Surrogate-model predictions for materials that may not exist:

a-Si<sub>6</sub>As<sub>52</sub>Sb<sub>21</sub>Se<sub>21</sub> (at.%) was studied in ML-r2SCAN+rVV10 (remark: a learned potential made the glass), where its Young's modulus equals 27 GPa. Within ML-r2SCAN, quasi-harmonic to first order, SrZnO2 (R-3m) is found to have a mean linear thermal expansion at 300 K by r2SCAN of 7 10⁻⁶/K. Within ML-r2SCAN, from the Fermi surface, intermetallic Ba<sub>3</sub>Mg<sub>2</sub>ZnBi<sub>6</sub> (Fmm2) is found to have a mean plasma frequency of 3.0 eV. the intermetallic HgSn<sub>6</sub> (110) surface (Cmcm) was studied in ML-r2SCAN, where its surface energy equals 0.4 J/m2.